{"compound": "Ac2La3TaZnO11", "space_group": "R-3m, #166", "method": "ML-DFT (r2SCAN)", "static permittivity": 35}